# Machine-learning estimates for possibly hypothetical materials (not first-principles results)

A V<sub>Cl</sub> center in C<sub>7</sub>H<sub>15</sub>ClN<sub>2</sub>O<sub>4</sub> (P1, triclinic) (at the defect's most favorable μ limit) was studied in ML-r2SCAN with HSE06 band edges (remark: further charges may be stable), where its formation energy for E<sub>F</sub> in the middle of the band gap equals 1.12 eV.
Within ML-r2SCAN, D019 AlMg<sub>3</sub> is found to have an enthalpy of formation of 0.02 eV atom⁻¹.